ML estimates

Compound, Symmetry, Theory, High-frequency dielectric constant
MnGeTe2, R-3m, ML-r2SCAN, 23